Predictions of a model fitted to DFT for real and hypothetical materials:

Within ML-r²SCAN+U, the (110) surface of Mn3Fe4V6O24 [P-1] (from the bulk band edges) is found to have a VBM depth below vacuum of 6.61 eV.
Within ML-r2SCAN, a (100)-oriented surface of Sr₂AuNbO₆ [I4/m] (from the bulk band edges) is found to have a VBM depth below vacuum of 6.18 eV.
A (101̄0)-oriented surface of GdAl₃C₃ [P6₃/mmc] (from the bulk band edges) was studied in ML-HSE06, where its VBM depth below vacuum equals 3.84 eV.
Within ML-r²SCAN+rVV10, a (100)-oriented surface of Cs₄RbCuO₂Se [P4/mmm] (from the bulk band edges) is found to have a VBM depth below vacuum of 1.74 eV.
Within ML-r²SCAN+rVV10, the (101) surface of TlCr3S5 [C2/m] (from the bulk band edges) is found to have a VBM depth below vacuum of 5.27 eV.
A (101)-oriented surface of Lu₂Sn₂O₇ [P4₁2₁2] (from the bulk band edges) was studied in ML-r2SCAN, where its VBM depth below vacuum equals 7.07 eV.
A (31̄2̄1)-oriented surface of ZnAl₂S₄ [R3] (from the bulk band edges) was studied in ML-HSE06, where its VBM depth below vacuum equals 7.52 eV.
The (100) surface of In2Te2S [Imm2] (from the bulk band edges) was studied in ML-r²SCAN+rVV10, where its VBM depth below vacuum equals 5.99 eV.
Within ML-HSE06, a (011̄2)-oriented surface of Mo₂Sb₂O₁₁ [R3̄m] (from the bulk band edges) is found to have a VBM depth below vacuum of 10.43 eV.
Within ML-HSE06, the (010) surface of ReI4 [P2/c] (from the bulk band edges) is found to have a VBM depth below vacuum of 6.11 eV.
Within ML-r2SCAN, the (11-20) surface of La3AgSnTe7 [P63] (from the bulk band edges) is found to have a VBM depth below vacuum of 4.50 eV.
The (001) surface of Y4As2S3 [P2/m] (from the bulk band edges) was studied in ML-HSE06, where its VBM depth below vacuum equals 5.25 eV.
Within ML-HSE06, a (110)-oriented surface of TmNiAs [F4̄3m] (from the bulk band edges) (remark: 4f levels left out) is found to have a VBM depth below vacuum of 3.60 eV.
The (001) surface of RbUVO6 [P21/c] (from the bulk band edges) was studied in ML-r2SCAN, where its VBM depth below vacuum equals 6.55 eV.
Within ML-HSE06, a (110)-oriented surface of LiMn₂O₃ [P1] (from the bulk band edges) is found to have a VBM depth below vacuum of 4.74 eV.
A (101̄2)-oriented surface of PrIn(PO₄)₂ [P3̄m1] (from the bulk band edges) was studied in ML-HSE06 (remark: 4f levels left out), where its VBM depth below vacuum equals 8.73 eV.